This document contains no calculations or measurements, only machine-learned estimates of what each named method would give. Some random noise has been added.

Question: For the Ag_i defect at the interface between HfSn and Ge(001) (remark: an idealized interface), what is the interface segregation energy (referenced to the dopant inside the semiconductor, negative if the best interface site attracts it) in ML-r2SCAN? Answer: -2.34 eV.
The incremental interstitial binding energy that ML-HSE06 assigns to a vacancy whose nearest neighbours include two C in Si (Fd-3m) after capturing interstitial Co (remark: all defects neutral) is 3.33 eV.
With ML-HSE06, the neutral-pair binding energy (positive when the pair is more stable than its separate neutral parts) for one O atom in place of a host Ge atom paired with Si on the Ge sublattice at nearest-neighbour distance in Ge (Fd-3m) is about 0.60 eV.
System: an extra Cu atom between lattice sites as a nearest neighbour of substitutional Y on the Hf site in monoclinic HfO2; functional: ML-HSE06; binding energy (neutral pair relative to its separate neutral parts, positive if bound): 4.93 eV.
Using ML-r2SCAN, we find that the interfacial work of separation (both surfaces relaxed, impurity retained by the one that binds it more strongly) for the interface between W(110) and MgO(001) (rock salt structure) containing 0.83 ML of N (remark: not checked against measurements) is 0.42 J/m2.
The ML-HSE06 value of the complex binding energy (sum of the two neutral formation energies minus that of the neutral pair) for Si (Fd-3m) with one Ba atom in place of a host Si atom sitting right next to Ni at an interstitial site is 2.4 eV.
ML-r2SCAN | the B_i defect at the junction of ErAs and Si(001) (remark: an idealized interface) | segregation energy (energy change on moving the dopant from inside the semiconductor to its most stable interface site) | -3.2 eV
For one Pt atom in an interstitial position at the interface between Ir and Si(110) (remark: an idealized interface), ML-r2SCAN gives the best-site segregation energy (interface minus semiconductor interior) as about -2.03 eV.
For reference, the ML-HSE06 pair binding strength (energy by which the neutral pair lies below its separate neutral constituents) for a complex of one Bi atom in place of a host O atom and an extra S atom between lattice sites at nearest-neighbour separation in rutile TiO2 is about 1.12 eV.
With the ML-HSE06 functional, the neutral complex binding energy for a vacant Si site and one Ni atom in an interstitial position side by side in 3C-SiC works out to about 6.69 eV.
As for C at an interstitial site at the interface that Si(110) forms with GdSi2 (remark: an idealized interface), the segregation energy with ML-r2SCAN comes out at -2.2 eV.
For the 1NN complex of interstitial Na with Bi on the O sublattice in bixbyite Sc2O3, we find the ML-HSE06 pair binding energy (energy of the isolated neutral defects minus that of the neutral pair) to be 2.4 eV.
The ML-HSE06 data give the defect-pair binding energy for Mo at an interstitial site with interstitial C as its nearest neighbour in silicon (remark: all defects neutral) as 1.4 eV.
According to ML-r2SCAN+rVV10, the work of separation after relaxation for Tl(0001) in contact with ruthenium diboride-type OsB2(110) across an interface containing an amount of S equivalent to 0.92 ML (remark: this method has passed no lab check, and failed one on pairs that react) equals about 0.81 J/m2.
The value we adopt for the ML-HSE06 defect-defect binding energy of the nearest-neighbour pair of Bi at a site normally held by Sc and Re at a site normally held by Sc in Sc2O3 (Ia-3) (remark: all defects neutral) is 0.6 eV.
The ML-HSE06 prediction for the interstitial binding energy (relative to the existing neutral cluster and a distant neutral interstitial, positive if bound) of Na at an interstitial site held at the P3V complex in silicon is 3.0 eV.
System: fluorite-type CaF2(110) covered first with 2.4e14 atoms/cm² of N and then with RuAl(110) (remark: not checked against measurements); functional: ML-r2SCAN; relaxed adhesion energy (work per area to split the interface, minimized over which surface keeps the impurity): about 0.6 J/m2.
The table lists the ML-r2SCAN interfacial segregation energy for vanadium at an interstitial site located at the Si(111)/NiGe boundary (remark: an idealized interface) as -2.0 eV.
